Q: What does ML-r2SCAN with HSE06 band edges give for a tin-on-zirconium antisite defect in Zr₃SnO₇ (P2₁/m) (remark: further charges may be stable)?
A: The (−/0) CTL above the VBM is 2.32 eV.

Task: estimate the ML-r2SCAN+D3 result for a-GeSiAsSe (atomic ratio Ge:Si:As:Se = 27:9:25:39) (remark: a learned potential made the glass).
Answer: energy of formation per atom -0.09 eV per atom